Estimated by a model fitted to DFT

- film of cubic Ni₃Si(111) on orthorhombic SrCaGe(001): surrogate r2SCAN+rVV10 (remark: this method failed a lab check: work of separation) work of separation 2.03 J/m²
- film of hexagonal PtSn(10-11) on rhombohedral Bi(0001): surrogate r2SCAN+rVV10 work of separation 1.3 J/m²